Task: estimate the ML-r2SCAN+U result for RhNiLiF6 in P42nm, no. 102.
Answer: electron effective mass 6 m_e

Q: What does ML-r2SCAN+rVV10 with HSE06 band edges give for the Mg (10-10)/single-layer HfS2 contact (remark: this method failed a lab check)?
A: The electron barrier is 0.2 eV.